These calculated values have been blurred a little, so none is exact.

Density functional theory with approximate HSE06 puts the migration barrier (in all three dimensions) for In migration by the vacancy mechanism in CaF2 (Fm-3m, fluorite-type, on Ca's site, paired with a vacancy of Ca, charge -1) at 2.1 eV.
Using approximate r2SCAN, we find that the unrelaxed work of separation for Pt3Ni on a-HfO2 (remark: a learned potential made the glass) is about 2.3 J/m².
If approximate r2SCAN is used for migration of the B_Ge–V_Ge pair in Ge (2- charge state, unpaired electrons: 1) (remark: The search reached its limit of time before it had tried every likely hop, so a lower path is likelier than usual; At the lowest form or the saddle a carrier is only weakly bound, and spreads over much of the supercell), the resulting migration barrier (in all three dimensions) is 2.79 eV.
Checked the approximate r2SCAN segregation energy (from the interior of Si0.5Ge0.5) for Li in an interfacial interstitial site of the Si0.5Ge0.5/Si(001) heterostructure (1.69×10¹⁴ per cm²) (remark: the alloy is an ordered stand-in) and got about 0.0 eV.
The approximate r2SCAN data give the transition level above valence band (+2/-1) for N replacing O next to antisite Zn on the Ga sublattice (N_O–Zn_Ga) in monoclinic InGaZnO4 (P2/m, no. 10, an ordered alloy) (remark: the host may rearrange around N_O–Zn_Ga(+2)) as about 0.58 eV.
For Al replacing Si next to N replacing O (Al_Si–N_O) in tetragonal ZrSiO4 (I4_1/amd, no. 141) (remark: the host may rearrange around N_O(+4)), the approximate HSE06 binding energy (positive if they attract) (Al_Si(-1) + N_O(+4) → Al_Si–N_O(+3)) is about 3.73 eV.
Checked the approximate HSE06 binding energy (positive if they attract) (between neutral defects) for a substitutional Au dopant next to vanadium in an interstitial position in Si and got about 1.47 eV.
